Properties predicted by machine learning (not calculations)

Q: What does ML-r²SCAN give for crystalline Bi3Ti on amorphous HfO2 with 7 O/nm² between them (remark: a learned potential made the glass)?
A: The unrelaxed W$_{sep}$ is 3.03 J/m^2.

Q: What does ML-r²SCAN give for AgMg$_{2}$InS$_{4}$ [C2/m, monoclinic]?
A: The ΔH$_{f}$ is -1.06 eV atom⁻¹.

Q: What does ML-r2SCAN with HSE06 band edges give for a Ge$_{P}$ center in Cu$_{4}$SiP$_{8}$ [I4$_{1}$/a, tetragonal] (remark: further charges may be stable)?
A: The ε(+/0) − E$_{v}$ is 0.21 eV.

Q: What does ML-HSE06 give for CuMg$_{31}$O$_{32}$ [Pm$\bar{3}$m, cubic]?
A: The estimated band gap is 3.18 eV.

Task: estimate the ML-HSE06 result for a N$_{O}$ center in LiGaW$_{2}$O$_{8}$ [P2/c, monoclinic] (remark: further charges may be stable).
Answer: ε(0/-) − E$_{v}$ 1.98 eV

Q: What does ML-r²SCAN give for Ra$_{4}$CaTa$_{3}$O$_{12}$ [Im$\bar{3}$m, cubic]?
A: The plasma frequency is 1.86 eV.

Task: estimate the ML-r2SCAN+rVV10 result for I4/mmm In(001) on Fm-3m KI(110) (remark: this method failed a lab check).
Answer: work of interfacial separation 0.26 J/m^2

Task: estimate the ML-r²SCAN result for RhSn$_{2}$/ZnSe(001).
Answer: interface energy E$_{int}$ 0.89 J/m^2

Task: estimate the ML-r²SCAN result for amorphous Si47Mg46Ti7 oxide (remark: a learned potential made the glass).
Answer: energy of formation (E$_{form}$) -2.94 eV atom⁻¹

Task: estimate the ML-r2SCAN+U result for Mg$_{3}$CrIn$_{4}$CoO$_{12}$ [Cm, monoclinic].
Answer: estimated band gap 1.80 eV

Task: estimate the ML-r2SCAN+rVV10 result for Ca(111)/NbN(001) (remark: this method failed a lab check).
Answer: work of separation (WoS) 1.55 J/m^2

Q: What does ML-r²SCAN give for La$_{2}$LuB$_{3}$N$_{6}$ [P$\bar{1}$, triclinic]?
A: The m$_{h}$* is 1.50 mₑ.

Task: estimate the ML-r2SCAN+rVV10 with HSE06 band edges result for I4/mcm TlInSe2(110) on P42/mnm SnO2(100).
Answer: valence band discontinuity ΔE$_{v}$ (positive if higher in the film) 3.36 eV

Q: What does ML-r²SCAN give for KCsInS3 [P-31m]?
A: The bulk modulus B is 20.1 GPa.

Q: What does ML-r2SCAN+rVV10 give for the half-Heusler ThNiSn(100)/fcc Cu(100) interface, fit 4 (remark: this method failed a lab check)?
A: The work of interfacial separation is 2.57 J/m^2.

Q: What does ML-r²SCAN give for CdCN$_{2}$ [P6$_{3}$/mmc, hexagonal]?
A: The average lattice thermal conductivity κ$_{L}$ at 300 K without isotope scattering (Boltzmann transport equation, r2SCAN) is 6.7 W m-1 K-1.

Task: estimate the ML-HSE06 result for AgZnInS3 [C222].
Answer: estimated band gap 1.77 eV

Task: estimate the ML-r²SCAN result for MgCrB$_{4}$(201) [Pbam, orthorhombic].
Answer: WF 4.45 eV

Q: What does ML-r²SCAN give for Sc$_{2}$In$_{7}$Ga$_{7}$N$_{16}$ [P2$_{1}$/m, monoclinic] (remark: without LO-TO splitting)?
A: The highest phonon wavenumber at q = 0 (without LO–TO splitting) is 726 cm^-1.

Task: estimate the ML-r²SCAN result for Be$_{2}$Si$_{2}$SbAs$_{3}$ [C2, monoclinic].
Answer: ΔH$_{f}$ -0.19 eV atom⁻¹

Task: estimate the ML-r2SCAN with HSE06 band edges result for ZrGa$_{2}$/GaN(000$\bar{1}$) (remark: this method failed a lab check).
Answer: E$_{c}$ − E$_{F}$ at the interface 0.71 eV

Q: What does ML-r2SCAN+rVV10 give for (ClO$_{2}$)SbF$_{6}$ [P2/c, monoclinic]?
A: The m$_{h}$* is 19.6 mₑ.

Q: What does ML-r²SCAN give for C$_{16}$H$_{12}$Cl$_{2}$O$_{2}$S(001) [P$\bar{1}$, triclinic]?
A: The VBM depth below vacuum is 5.34 eV.

Task: estimate the ML-r2SCAN+rVV10 result for RbGa$_{3}$PoTe$_{6}$ [P2/m, monoclinic].
Answer: average electron effective mass 0.36 mₑ

Task: estimate the ML-r²SCAN result for a single Ni ↔ Co site swap in CoNi$_{3}$Cu [R3m, rhombohedral] (charge: 0).
Answer: antisite pair formation energy (nearby sites) -0.15 eV

Q: What does ML-HSE06 give for a V$_{F}$ center in BaCuOF [P4/nmm, tetragonal] (remark: further charges may be stable)?
A: The ε(+/0) − E$_{v}$ is 1.84 eV.

Q: What does ML-r2SCAN with HSE06's shift give for a-Si$_{24.4}$Al$_{4.9}$Ba$_{4.9}$Y$_{3.4}$O$_{54.9}$N$_{7.5}$ (remark: a learned potential made the glass; this method failed a lab check)?
A: The estimated band gap energy by the Tauc method is 5.72 eV.

Q: What does ML-r²SCAN give for HfC(100) [Fm$\bar{3}$m, cubic]?
A: The adsorption energy E$_{ads}$ of H at the r2SCAN level is -0.54 eV.

Q: What does ML-r²SCAN give for amorphous SiO$_{2}$/HfO$_{2}$ with a mixed-oxide dipole layer (75% Ac, 25% Mo) (remark: a learned potential made the glass; this method failed a lab check; the HfO2 is largely crystalline)?
A: The V$_{th}$ shift is -0.528 V.

Q: What does ML-r²SCAN give for BaMgFe$_{4}$O$_{7}$ [C2/c, monoclinic]?
A: The estimated band gap is 0.44 eV.

Q: What does ML-HSE06 give for MgBeGa$_{12}$O$_{19}$ [R3m, rhombohedral]?
A: The estimated band gap is 2.55 eV.

Task: estimate the ML-HSE06 + SOC result for the interface of In$_{0.125}$Ga$_{0.875}$As$_{0.25}$Sb$_{0.75}$ with In$_{0.1875}$Al$_{0.8125}$As$_{0.75}$Sb$_{0.25}$ grown on GaSb(001) (remark: this method failed a lab check).
Answer: valence band discontinuity ΔE$_{v}$ (positive if higher in the first layer) 0.53 eV